Estimated by a model fitted to DFT

{"formula": "MoN(10−11)/Ce(111) interface", "xc": "surrogate r2SCAN+rVV10", "remark": "this method has passed no lab check, and failed one on pairs that react", "work of separation [J/m²]": 3.45}
{"formula": "cubic K2SiF6(110)/cubic MgAl2O4(110) interface", "xc": "surrogate r2SCAN+rVV10", "work of separation [J/m²]": 0.73}
{"formula": "cubic ZrRh3(100)/tetragonal Pd4Se(001) interface", "xc": "surrogate r2SCAN+rVV10", "work of separation [J/m²]": 4.14}
{"formula": "tetragonal CuGaS2(110)/orthorhombic CsS(101) interface", "xc": "surrogate r2SCAN+rVV10", "work of separation [J/m²]": 0.34}
{"formula": "tetragonal TiAl(101)/orthorhombic Na2PtO2(011) interface", "xc": "surrogate r2SCAN+rVV10", "remark": "this method failed a lab check: work of separation", "work of separation [J/m²]": 0.83}
{"formula": "Cmce Ga(100) on R-3m NaTmS2(0001)", "xc": "surrogate r2SCAN+rVV10", "remark": "this method failed a lab check: work of separation", "work of separation [J/m²]": 0.6}
{"formula": "cubic YPt3(100)/tetragonal MoSi2(001) interface", "xc": "surrogate r2SCAN+rVV10", "work of separation [J/m²]": 4.66}
{"formula": "I4/mmm TiAl3(101) on I41md TaAs(001)", "xc": "surrogate r2SCAN+rVV10", "work of separation [J/m²]": 4.42}
{"formula": "Sc(0001) on N-ended Ta2N(0001) (ε-Fe2N structure)", "xc": "surrogate r2SCAN+rVV10", "remark": "this method has passed no lab check, and failed one on pairs that react", "work of separation [J/m²]": 4.46}
{"formula": "6H SiC(10-10)/monoclinic MnPS3(001) interface", "xc": "surrogate r2SCAN+rVV10", "work of separation [J/m²]": 0.95}
{"formula": "hexagonal NbAu2(10-10)/hexagonal Zr5Al3C(10-11) interface", "xc": "surrogate r2SCAN+rVV10", "work of separation [J/m²]": 4.44}
{"formula": "cubic SrTl(100)/fcc Co(100) interface", "xc": "surrogate r2SCAN+rVV10", "work of separation [J/m²]": 2.25}
{"formula": "tetragonal Mo5Ge3(101)/hexagonal Ti3Se4(10-10) interface", "xc": "surrogate r2SCAN+rVV10", "work of separation [J/m²]": 2.11}
{"formula": "tetragonal HfO2(001)/hexagonal WS2(0001) interface", "xc": "surrogate r2SCAN+rVV10", "work of separation [J/m²]": 0.35}
{"formula": "cubic La2O3(110)/monoclinic LaTaO4(100) interface", "xc": "surrogate r2SCAN+rVV10", "work of separation [J/m²]": 2.06}
{"formula": "P-4m2 AlGaAs2(112) [zincblende (110)] on Pm-3m SrTiO3(110)", "xc": "surrogate r2SCAN+rVV10", "work of separation [J/m²]": 1.45}
{"formula": "cubic TiW(100) [bcc (100)]/tetragonal Y2BiO2(001) interface", "xc": "surrogate r2SCAN+rVV10", "work of separation [J/m²]": 2.61}
{"formula": "orthorhombic LaGaO3(100)/rhombohedral KPrO2(10-14) interface", "xc": "surrogate r2SCAN+rVV10", "work of separation [J/m²]": 0.92}
{"formula": "Pm-3m HoHg(110) on Pm-3m PrMg(100)", "xc": "surrogate r2SCAN+rVV10", "work of separation [J/m²]": 1.91}
{"formula": "TiSi2(001) (Fddd)/bcc Nb(110) interface", "xc": "surrogate r2SCAN+rVV10", "work of separation [J/m²]": 4.4}
{"formula": "C15 LuIr2(100)/orthorhombic Ni2Ge(100) interface", "xc": "surrogate r2SCAN+rVV10", "work of separation [J/m²]": 3.79}
{"formula": "cubic SrHg(100)/tetragonal CdSnAs2(100) interface", "xc": "surrogate r2SCAN+rVV10", "remark": "this method failed a lab check: work of separation", "work of separation [J/m²]": 1.5}
{"formula": "Pm-3m Sc3InN(100) on P41212 SiO2(001)", "xc": "surrogate r2SCAN+rVV10", "remark": "this method failed a lab check: work of separation", "work of separation [J/m²]": 2.49}
{"formula": "fcc Co(100)/tetragonal Zr3Ge(100) interface", "xc": "surrogate r2SCAN+rVV10", "work of separation [J/m²]": 3.79}